compound	symmetry	method	ΔEf [eV per atom]
In2Pd3Sb14Y12	P4/mmm	ML-r²SCAN+rVV10	-1.09